Estimates for ideal, clean interfaces

ML-predicted r2SCAN+rVV10 predicts that cubic YH2(111) on orthorhombic Ca3VN3(010) (remark: this method failed a lab check: work of separation) has a work of separation of 0.92 J m⁻².
ML-predicted r2SCAN+rVV10 predicts that tetragonal ZrS(001) on Cu3Au-type PaIr3(100) has a work of separation of 2.39 J m⁻².
ML-predicted r2SCAN+rVV10 gives B2 TbMg(111) on cubic Mg2Sn(111) (remark: this method failed a lab check: work of separation) a work of separation of 1.53 J m⁻².
ML-predicted r2SCAN+rVV10 gives cubic CoSi2(111) on hexagonal Be(0001) a work of separation of 3.03 J m⁻².
ML-predicted r2SCAN+rVV10 gives cubic CoSi(110) on cubic Ca3BiN(110) (remark: this method failed a lab check: work of separation) a work of separation of 1.48 J m⁻².
ML-predicted r2SCAN+rVV10 predicts that P-3m1 Sc2C(01-11) on P4/nmm ZrSiSe(001) has a work of separation of 1.23 J m⁻².
ML-predicted r2SCAN+rVV10 predicts that Imm2 Cu2SnTe3(010) on Im-3m Cs(100) has a work of separation of 1.41 J m⁻².
ML-predicted r2SCAN+rVV10 predicts that L10 NbIr(101) on bcc Na(110) has a work of separation of 1.41 J m⁻².
ML-predicted r2SCAN+rVV10 predicts that the interface between La(001) and rock salt-structured NaF(001) (remark: this method failed a lab check: a work of adhesion's change between two substrates) has a work of separation of 0.36 J m⁻².
ML-predicted r2SCAN+rVV10 predicts that orthorhombic ZrPtGe(001) on tetragonal Sr2ZnN2(110) (remark: this method failed a lab check: work of separation) has a work of separation of 1.71 J m⁻².
ML-predicted r2SCAN+rVV10 gives I41md NbAs(001) on Fm-3m SrCl2(111) (remark: this method failed a lab check: work of separation) a work of separation of 0.71 J m⁻².
ML-predicted r2SCAN+rVV10 gives TiSi2(111) (Fddd) on orthorhombic Pt3Ge2(001) a work of separation of 2.31 J m⁻².
ML-predicted r2SCAN+rVV10 gives the interface between Ti(0001) and ζ-Fe2N-structured Mo2C(101) (remark: this method has passed no lab check, and failed one on pairs that react) a work of separation of 5.15 J m⁻².
ML-predicted r2SCAN+rVV10 predicts that fcc Cu(110) on rhombohedral RbLaSe2(11-20) (remark: this method failed a lab check: work of separation) has a work of separation of 1.03 J m⁻².
ML-predicted r2SCAN+rVV10 gives monoclinic Co2Al9(001) on tetragonal BaO2(001) (remark: this method failed a lab check: work of separation) a work of separation of 4.33 J m⁻².
ML-predicted r2SCAN+rVV10 gives cubic ScS(100) on tetragonal Zr3Ge(100) a work of separation of 1.68 J m⁻².
ML-predicted r2SCAN+rVV10 predicts that hexagonal MoS2(0001) on chalcopyrite CaGeN2(100) has a work of separation of 0.76 J m⁻².
ML-predicted r2SCAN+rVV10 predicts that P63/m Ti3Se4(10-10) on Fd-3m ZnAl2S4(110) (remark: this method failed a lab check: work of separation) has a work of separation of 1.13 J m⁻².
ML-predicted r2SCAN+rVV10 predicts that P63/mmc AuSn(10-11) on I4/mmm Ba3In2O6(001) (remark: this method failed a lab check: work of separation) has a work of separation of 0.96 J m⁻².
ML-predicted r2SCAN+rVV10 predicts that orthorhombic Zr2Se(110) on orthorhombic Pt3Ge2(100) has a work of separation of 3.92 J m⁻².
ML-predicted r2SCAN+rVV10 predicts that the interface between Rh(001) and N-terminated ε-Fe2N-structured Ta2N(−12−11) (remark: this method has passed no lab check, and failed one on pairs that react) has a work of separation of 4.87 J m⁻².
ML-predicted r2SCAN+rVV10 predicts that bcc Cr(100) on cubic ZrMo2(110) has a work of separation of 3.86 J m⁻².
ML-predicted r2SCAN+rVV10 gives tetragonal AlInAs2(100) [zincblende (110)] on tetragonal BaTiO3(210) a work of separation of 0.93 J m⁻².
ML-predicted r2SCAN+rVV10 gives tetragonal CuAu(110) on cubic ScF3(110) (remark: this method failed a lab check: work of separation) a work of separation of 0.42 J m⁻².